Machine-learning estimates, not calculations

P4/nmm TaMoN(001) on Fm-3m Co2MnAl(100) / ML-estimated r²SCAN+rVV10 / interfacial work of separation: 2.92 J/m2
FePt(001) grown on TaSb2(20-1) / ML-estimated r²SCAN+rVV10 / interfacial work of separation: 3.13 J/m2